AgZnAsS4 (space group No. 82) / ML-r2SCAN+rVV10 / compression modulus: 41 GPa
Cu2BeSe2S (space group No. 36) / ML-r2SCAN+rVV10 / compression modulus: 84 GPa